Estimated by a model fitted to DFT

Q: What does ML-estimated r²SCAN+rVV10 give for TeO3 (01-12) [R-3c] deposited on InF3 (10-11) [R-3c]?
A: The ideal work of separation (W_sep) is 1.9 J m⁻².